Surrogate-model predictions

The Si_Ge-Cr_i complex in argutite (GeO2) was studied in ML-predicted HSE06 (remark: shallow levels aren't counted), where its (+1/0) level measured from the valence band maximum equals 3.36 eV.

Within ML-predicted HSE06, a nearest-neighbor pair of W substituting for Al and Ti in place of one Al atom in wurtzite AlN (remark: shallow levels aren't counted) is found to have a transition level above valence band (+2/+1) of 2.81 eV.